Approximate values from a learned model

Crystal	Symmetry	Functional	Conduction-band effective mass [m0]
CsInPdCl6	P312	ML-r2SCAN+U+rVV10	26.0
Ag1 Br6 Cu1 Re1	P-3	ML-r2SCAN+rVV10	2.75
F1 La1 Te1	P6₃/mmc	ML-r2SCAN	0.38
La2 O4 Zn1	P4₂/mbc	ML-r2SCAN+U	0.64